Task: estimate the ML-r2SCAN+rVV10 result for NH4SbCl6 (space group C2/c, no. 15).
Answer: effective mass of a hole (m*h) 6.0 m0

Task: estimate the ML-r2SCAN+U+rVV10 result for Ti6CCl14 (space group Cmce, no. 64).
Answer: effective mass of a hole (m*h) 11.6 m0

Q: What does ML-r2SCAN+rVV10 give for K6Li4Zr5Se10O5 (space group Pnma, no. 62)?
A: The effective mass of a hole (m*h) is 1.24 m0.

Q: What does ML-r2SCAN+U give for NaNiVF7 (space group P-1)?
A: The effective mass of a hole (m*h) is 23.9 m0.

Q: What does ML-r2SCAN+rVV10 give for thallium aluminum antimonide (TlAlSb2) (space group P-4m2, no. 115)?
A: The effective mass of a hole (m*h) is 0.297 m0.

Task: estimate the ML-DFT (r2SCAN) result for lutetium vanadium oxide (LuVO5) (space group P63/mmc, no. 194).
Answer: effective mass of a hole (m*h) 2.81 m0

Task: estimate the ML-DFT (r2SCAN) result for K2GeOSe2 (space group P-31m).
Answer: effective mass of a hole (m*h) 2.08 m0

Task: estimate the ML-r2SCAN+rVV10 result for cesium thallium bromide (Cs2TlBr5) (space group Pnma, no. 62).
Answer: effective mass of a hole (m*h) 3.6 m0

Task: estimate the ML-DFT (r2SCAN) result for KBaCeTaO6 (space group F-43m, no. 216).
Answer: effective mass of a hole (m*h) 1.80 m0

Task: estimate the ML-DFT (r2SCAN) result for In2BN3 (space group Cmc21).
Answer: effective mass of a hole (m*h) 1.23 m0

Q: What does ML-r2SCAN+rVV10 give for CH8AsN3O4 (space group P21/c, no. 14)?
A: The effective mass of a hole (m*h) is 10.2 m0.

Q: What does ML-DFT (r2SCAN) give for NaCu(SO4)F (space group C2/c)?
A: The effective mass of a hole (m*h) is 10.1 m0.

Q: What does ML-r2SCAN+rVV10 give for DySi3O (space group R-3m, no. 166)?
A: The effective mass of a hole (m*h) is 0.43 m0.

Q: What does ML-DFT (r2SCAN) give for HoSeCl (space group Pnma, no. 62)?
A: The effective mass of a hole (m*h) is 0.75 m0.

Q: What does ML-r2SCAN+U give for MgMn8O13F5 (space group P4/nnc)?
A: The effective mass of a hole (m*h) is 2.87 m0.

Q: What does ML-r2SCAN+rVV10 give for InCdSe2Br (space group P21/m, no. 11)?
A: The effective mass of a hole (m*h) is 1.17 m0.

Task: estimate the ML-DFT (r2SCAN) result for NaLiNb2Te4 (space group P-3m1).
Answer: effective mass of a hole (m*h) 0.84 m0

Task: estimate the ML-r2SCAN+rVV10 result for Fr2TlPaSe4 (space group P2/m).
Answer: effective mass of a hole (m*h) 0.73 m0

Task: estimate the ML-r2SCAN+rVV10 result for cesium sodium chloride (Cs3Na2Cl5) (space group Immm, no. 71).
Answer: effective mass of a hole (m*h) 3.6 m0

Task: estimate the ML-r2SCAN+rVV10 result for C12H14Br2N2O2 (space group P21).
Answer: effective mass of a hole (m*h) 6.5 m0

Task: estimate the ML-r2SCAN+rVV10 result for bismuth magnesium telluride (BiMgTe2) (space group Pnma, no. 62).
Answer: effective mass of a hole (m*h) 0.80 m0

Q: What does ML-r2SCAN+rVV10 give for TeSeO4 (space group C2)?
A: The effective mass of a hole (m*h) is 1.87 m0.

Task: estimate the ML-r2SCAN+rVV10 result for (NH4)2Sn2O4·H2O (space group P21212).
Answer: effective mass of a hole (m*h) 3.8 m0

Q: What does ML-DFT (r2SCAN) give for Ag5Cl2F3 (space group C2/m)?
A: The effective mass of a hole (m*h) is 1.71 m0.